Machine-learning estimates, not calculations

Task: estimate the ML-estimated r2SCAN+rVV10 result for V3Si(110) on TaSi2(10-10).
Answer: work of separation 5.74 J/m²

Q: What does ML-estimated r2SCAN+rVV10 give for Ir2P(111) on Li2S(110) (remark: this method failed a lab check: work of separation)?
A: The work of separation is 1.18 J/m².

Q: What does ML-estimated r2SCAN+rVV10 give for V(100) on MgCu2(100)?
A: The work of separation is 3.47 J/m².

Q: What does ML-estimated r2SCAN+rVV10 give for Pnma CoB(210) on I4/mmm NbPd3(001)?
A: The work of separation is 4.79 J/m².

Task: estimate the ML-estimated r2SCAN+rVV10 result for Fm-3m PmPo(100) on Fm-3m CdO(100) (remark: this method failed a lab check: work of separation).
Answer: work of separation 1.53 J/m²

Task: estimate the ML-estimated r2SCAN+rVV10 result for Ti5Si4(101) on NbTe4(100).
Answer: work of separation 1.78 J/m²

Q: What does ML-estimated r2SCAN+rVV10 give for HfH2(101) on Co2MnAl(100)?
A: The work of separation is 3.38 J/m².

Q: What does ML-estimated r2SCAN+rVV10 give for MnIr(112) on MnPt(001)?
A: The work of separation is 4.02 J/m².